Task: estimate the ML-r2SCAN meta-GGA result for Zn₃HfNb₂ (P4/mmm, #123).
Answer: heat of formation -0.2 eV/atom

Q: What does ML-r2SCAN+rVV10 give for CdCaSrAsP (P1, #1) (temperature: 300)?
A: The r2SCAN-BTE orientationally averaged lattice thermal conductivity at 300 K in the isotopically pure limit is 2.0 W/(m K).